Estimates for ideal, clean interfaces

[ML-r2SCAN+rVV10] tetragonal NbPd3 (112) on cubic HfW2 (110): ideal work of separation = 4.41 J/m2